ML-r2SCAN meta-GGA gives a TaV electrode on a-HfO2, interfacial oxygen 2 nm⁻² (remark: a learned potential made the glass) a unrelaxed work of separation of 3.4 J/m².
ML-r2SCAN meta-GGA predicts that a crystalline Ti3MoC4 electrode on a-ZrO2 (remark: a learned potential made the glass) has a unrelaxed work of separation of 1.5 J/m².
ML-r2SCAN meta-GGA predicts that an AlCo electrode on a-SiO2 (remark: a learned potential made the glass) has a unrelaxed work of separation of 0.7 J/m².
ML-r2SCAN meta-GGA gives largely disordered AuV on amorphous Al2O3 (remark: a learned potential made the glass) a unrelaxed work of separation of 2.0 J/m².